Estimated by a model fitted to DFT

cubic InP (F-43m), nearest-neighbor Cl$_{\mathrm{i}}$–Se$_{\mathrm{P}}$ pair by ML-HSE06 -> E$_{bind}$ (neutral pair from neutral constituents, > 0 is attractive) 1.04 eV